Output of a DFT surrogate for known or invented materials (not first-principles results):

ML-r2SCAN run on WGe2 contact to ZnO(10-10) finished: interface energy = 1.49 J/m^2
ML-r2SCAN run on Fe3Si on ZnO(0001) finished: interface energy = 1.55 J/m^2
ML-r2SCAN run on IrO2 contact to ZnS(001) finished: interface energy = 0.09 J/m^2
ML-r2SCAN run on RuAl contact to GaN(000-1) finished: interface energy = 1.99 J/m^2
ML-r2SCAN run on Ga contact to SiGe(100) finished: interface energy = 0.69 J/m^2
ML-r2SCAN run on TaPt3 contact to InAs(110) finished: interface energy = 0.97 J/m^2
ML-r2SCAN run on LaS contact to 3C-SiC(110) finished: interface energy = 2.33 J/m^2
ML-r2SCAN run on CuS contact to BeTe(110) finished: interface energy = 0.36 J/m^2
ML-r2SCAN run on ScPd3 contact to Ga2AsSb(001) finished: interface energy = 0.34 J/m^2
ML-r2SCAN run on Ru2B3 contact to H-terminated diamond(100) finished: interface energy = 2.58 J/m^2
ML-r2SCAN run on LaPt5 contact to ZnS(001) finished: interface energy = 0.41 J/m^2
ML-r2SCAN run on Nb3Ga contact to 6H-SiC(000-1) finished: interface energy = 1.39 J/m^2
ML-r2SCAN run on La2Ni3 on Si(111) finished: interface energy = -1.38 J/m^2
ML-r2SCAN run on Ti2Pd3 contact to H-terminated diamond(100) finished: interface energy = 1.68 J/m^2
ML-r2SCAN run on PdCoO2 contact to GaSb(100) finished: interface energy = -2.19 J/m^2
ML-r2SCAN run on Ti contact to ZnTe(001) finished: interface energy = 0.05 J/m^2
ML-r2SCAN run on Er3Si5 contact to CdTe(001) finished: interface energy = -0.01 J/m^2
ML-r2SCAN run on Rh contact to AlGaN2(10-10) finished: interface energy = 2.17 J/m^2
ML-r2SCAN run on La3S4 contact to Si(100) finished: interface energy = 0.98 J/m^2
ML-r2SCAN run on YZn on AlAs(001) finished: interface energy = -0.80 J/m^2
ML-r2SCAN run on Ti contact to CdSe(000-1) finished: interface energy = -1.01 J/m^2
ML-r2SCAN run on Ti3Pd5 contact to CdS(10-10) finished: interface energy = 0.05 J/m^2
ML-r2SCAN run on Cr3Si contact to α-Ga2O3(0001) finished: interface energy = 1.05 J/m^2
ML-r2SCAN run on Hf5Sn3 contact to diamond(100) finished: interface energy = 3.24 J/m^2